Surrogate-model predictions for real and hypothetical materials.

With ML-r2SCAN meta-GGA, we obtain for Tb4Ho6Be5Al6Zn4Ir35 (Amm2) a phonon-limited resistivity at 300 K of 61 μΩ cm.
Calculations on Nb3As (Pnma) with ML-r2SCAN meta-GGA yield a shear modulus of 80 GPa.
Calculations on Ba3ZrSnO7 (Cmc21) with ML-r2SCAN meta-GGA yield an electronic permittivity by r2SCAN of 4.0.
Calculations on KTaH2Cl8 (P-1) with ML-r2SCAN+rVV10 yield a predicted band gap of 3.1 eV.
Calculations on Bi2CrNbO6 (P1) with ML-r2SCAN+U yield a hole mass of 2.0 m_e.
With ML-r2SCAN+rVV10, we obtain for La6Pt2Se3S (C2/m) a predicted band gap of 0.0 eV.
Calculations on Ge3TeS2 (P3m1) with ML-GW (G₀W₀@r2SCAN) yield a predicted band gap of 0.9 eV.
With ML-r2SCAN meta-GGA, we obtain for VZnCu3Pd3 (I4/mcm) a bulk modulus of 163 GPa.
With ML-r2SCAN meta-GGA, we obtain for Lu4InTe3 (P2/c) an energy of formation of -1.1 eV/atom.
With ML-r2SCAN+rVV10, we obtain for the AgMg(110)–pseudobrookite-type Ta3N5(011) interface (remark: this method failed a lab check) a work of separation of 1.3 J/m².
Calculations on a Sr0.5Pb0.5ZrO3/PbZrO3 heterostructure, coherently strained to (001)-oriented Ba0.5Pb0.5TiO3 with an ML model of a dielectric-dependent hybrid + spin-orbit coupling (remark: this method failed a lab check) yield a hole barrier from the first layer into the second of 0.2 eV.
Calculations on the neutral O vacancy (VO) in Zr2O5 (C2/c) (in the oxygen-rich limit) with ML-r2SCAN meta-GGA yield a defect formation energy of 1.7 eV.
With ML-HSE06 hybrid DFT, we obtain for a (0 0 1) slab of FeP4 (P21/c) (from the bulk band edges) an ionization energy of 5.8 eV.
Calculations on the Tc3Ir/a-HfO2 interface with ML-r2SCAN meta-GGA (remark: a learned potential made the glass) yield a unrelaxed work of separation of 2.5 J/m².
With ML-r2SCAN+rVV10, we obtain for the Ca2Si(001)/CuGaSe2(101) interface (remark: this method failed a lab check) a work of separation of 1.5 J/m².
Calculations on Pt(111) on W2C(101) (ζ-Fe2N structure) with ML-r2SCAN+rVV10 (remark: this method failed a lab check) yield a work of separation of 4.4 J/m².